Machine-learning estimates, not calculations

monoclinic HfO2 (P21/c), B on Hf's site next to interstitial Mn
functional: surrogate DFT-HSE06
binding energy (positive if they attract) (B_Hf(0) + Mn_i(+4) → B_Hf–Mn_i(+4)): 3.04 eV

GaN, interstitial iron atom adjacent to boron replacing gallium
functional: ML-DFT-HSE06
binding energy (positive if they attract) (B_Ga(0) + Fe_i(+3) → B_Ga–Fe_i(+3)): 1.28 eV

bixbyite In2O3 (Ia-3), Ca on In's site next to W on In's site
functional: surrogate DFT-HSE06
binding energy (positive if they attract) (Ca_In(-1) + W_In(+3) → Ca_In–W_In(+2)): 1.35 eV

β-Si3N4 (P6_3/m), silicon interstitial adjacent to an interstitial hydrogen atom
functional: surrogate DFT-HSE06
binding energy (positive if they attract) (between neutral defects): 3.23 eV

tungstenite (WS2) (P6_3/mmc), tantalum replacing tungsten adjacent to tantalum replacing tungsten
functional: ML-DFT-HSE06
binding energy (positive if they attract) (Ta_W(-1) + Ta_W(-1) → Ta_W–Ta_W(-2)): -0.63 eV

zinc-blende AlAs (F-43m), Ta on Al's site next to interstitial Cu
functional: surrogate DFT-HSE06
binding energy (positive if they attract) (Ta_Al(+1) + Cu_i(+1) → Ta_Al–Cu_i(+2)): -0.09 eV

HfZrO4 (Pc), N on O's site next to interstitial K, an ordered alloy
functional: ML-predicted DFT-HSE06
binding energy (positive if they attract) (N_O(-1) + K_i(+1) → N_O–K_i(0)): 0.31 eV

α-SnO (P4/nmm), oxygen vacancy adjacent to sulfur replacing oxygen
functional: estimated DFT-HSE06
binding energy (positive if they attract) (between neutral defects): 0.21 eV

ZnO, tantalum replacing zinc adjacent to silver replacing zinc
functional: surrogate DFT-HSE06
binding energy (positive if they attract) (Ag_Zn(-1) + Ta_Zn(+3) → Ag_Zn–Ta_Zn(+2)): 1.5 eV

Si, interstitial iron atom adjacent to an interstitial cobalt atom
functional: ML-predicted DFT-HSE06
binding energy (positive if they attract) (Co_i(0) + Fe_i(0) → Co_i–Fe_i(0)): 0.34 eV

Ge, carbon at a substitutional site adjacent to gold at a substitutional site
functional: estimated DFT-HSE06
binding energy (positive if they attract) (Au_Ge(-1) + C_Ge(0) → Au_Ge–C_Ge(-1)): 0.28 eV

θ-Al2O3 (C2/m), lutetium replacing aluminum adjacent to lanthanum replacing aluminum
functional: ML-estimated DFT-HSE06
binding energy (positive if they attract) (La_Al(+1) + Lu_Al(0) → La_Al–Lu_Al(+1)): 0.2 eV

wurtzite AlN (P63mc), Nb on Al's site next to Te on N's site
functional: surrogate DFT-HSE06
binding energy (positive if they attract) (Fermi level at the valence band's top): -1.42 eV

GaSb, interstitial hydrogen atom adjacent to sulfur replacing antimony
functional: estimated DFT-HSE06
binding energy (positive if they attract) (between neutral defects): 1.69 eV

CuAu-I ordered InGaAs2 (P-4m2), Si on In's site next to Zn on In's site, an ordered alloy
functional: ML-predicted DFT-HSE06
binding energy (positive if they attract) (Fermi level at the conduction band's bottom): 0.25 eV

InP, interstitial oxygen atom adjacent to an interstitial copper atom
functional: ML-predicted DFT-HSE06
binding energy (positive if they attract) (Fermi level at the valence band's top): 0.2 eV